Estimated by a model fitted to DFT

Co(i)–Fe(i) in monoclinic HfO2 was studied in ML-predicted HSE (remark: shallow levels aren't counted), where its ε(-/0) − E_v equals 4.94 eV. Ca(Ga)–Cu(i) in monoclinic Ga2O3 was studied in ML-predicted HSE (remark: shallow levels aren't counted), where its ε(+/2+) − E_v equals 0.3 eV. Mo(Al)–Ta(Al) in alpha-Al2O3 (R-3c, No. 167) was studied in ML-HSE (remark: shallow levels aren't counted), where its ε(3-/2-) − E_v equals 7.69 eV. Within ML-estimated HSE, Li on Zr's site next to W on Zr's site in monoclinic ZrO2 (P21/c) (remark: shallow levels aren't counted) is found to have an ε(2-/-) − E_v of 3.65 eV. Within estimated HSE, Na(Si)–O(i) in quartz (SiO2) (P3221, No. 154) (remark: shallow levels aren't counted) is found to have an ε(0/+) − E_v of 1.46 eV. Within ML-predicted HSE, Sc(Ga)–W(Ga) in wurtzite GaN (remark: shallow levels aren't counted) is found to have an ε(+/2+) − E_v of 1.88 eV. Within ML-estimated HSE, As(C)–Na(i) in C (Fd-3m, No. 227) (remark: shallow levels aren't counted) is found to have an ε(+/2+) − E_v of 3.44 eV. Cu(Ga)–Na(i) in ZB GaAs was studied in ML-predicted HSE (remark: shallow levels aren't counted), where its ε(-/0) − E_v equals 0.16 eV. N(i)–Ni(i) in tungstenite (WS2) (P63/mmc, No. 194) was studied in surrogate HSE (remark: shallow levels aren't counted), where its ε(0/+) − E_v equals 0.51 eV. C(Si)–Co(i) in Si-I was studied in ML-estimated HSE (remark: shallow levels aren't counted), where its ε(0/+) − E_v equals 0.9 eV. Within ML-estimated HSE, Mg(Si)–S(C) in 4H-SiC (remark: shallow levels aren't counted) is found to have an ε(0/+) − E_v of 0.34 eV. Within ML-HSE, Cl(i)–Na(i) in wurtzite AlN (P63mc, No. 186) (remark: shallow levels aren't counted) is found to have an ε(0/+) − E_v of 2.71 eV. Within ML-estimated HSE, Nb(Mg)–V(O) in MgO (Fm-3m, No. 225) (remark: shallow levels aren't counted) is found to have an ε(-/0) − E_v of 6.27 eV. Within estimated HSE, Si(N)–Sn(Si) in β-Si3N4 (remark: shallow levels aren't counted) is found to have an ε(3-/-) − E_v of 4.99 eV. Mn(B)–Mo(B) in BN (F-43m, No. 216) was studied in estimated HSE (remark: shallow levels aren't counted), where its ε(+/2+) − E_v equals 1.78 eV. W(Hf)–Li(i) in HfZrO4 (Pc, No. 7) (an ordered alloy) was studied in surrogate HSE (remark: shallow levels aren't counted), where its ε(0/+) − E_v equals 4.5 eV.